## Si(110)–VNi2 interface, with segregated Ge
ML-DFT (r2SCAN) results
γ_int: -0.06 J/m2

## GaN(0001)–ScPd2Ga interface
ML-DFT (r2SCAN) results
γ_int: 0.87 J/m2

## GaN(0001)–Ti2Cu3 interface
ML-DFT (r2SCAN) results
γ_int: -0.30 J/m2

## AlN(10-10)–PdPb2 interface
ML-DFT (r2SCAN) results
γ_int: 2.16 J/m2

## ZnO(10-10)–CuS2 interface
ML-DFT (r2SCAN) results
γ_int: 0.81 J/m2

## diamond(111)–ScRh3 interface
ML-DFT (r2SCAN) results
γ_int: 3.10 J/m2

## InGaP2(001)–MnSi interface
ML-DFT (r2SCAN) results
γ_int: 1.87 J/m2

## Si(001)–Ta2B interface, with segregated Be
ML-DFT (r2SCAN) results
γ_int: 1.16 J/m2